Compound & Space group & System & Method & Result \\
\hline
Rh4Zn3Sb & #139 & (100)-oriented surface & ML-RPBE & RPBE ΔE_ads(*H) -0.34 eV \\
Y3InN & #221 & (100)-oriented surface & an ML model of the study of adsorption in HSE06+D4 (starting from r2SCAN's structures) & HSE06-D4 Ead of H -1.15 eV \\
MnNiRuSn & #216 & (100)-oriented surface & ML-RPBE & RPBE ΔE_ads(*H) -0.45 eV \\
Sc18Al13Co2B29 & #164 & (11-20)-oriented surface & ML-r2SCAN & E_ads(S) from r2SCAN -3.44 eV \\
Zr2MgIn3 & #38 & (140)-oriented surface & an ML model of the study of adsorption in HSE06 (starting from r2SCAN+rVV10's structures) & HSE06 adsorption energy of CO -2.14 eV \\
WNb2 & Fd-3m & (311) surface & ML-r2SCAN & H2O adsorption energy using the regularized-restored SCAN (r²SCAN) functional -0.97 eV \\
ZnP2 & P21/c & (100) surface & ML-RPBE & CH3 adsorption energy using the revised PBE functional of Hammer, Hansen and Nørskov 1.21 eV \\
Ni2Zr3Y2 & #139 & (001)-oriented surface & ML-RPBE & RPBE ΔE_ads(*O) -2.84 eV \\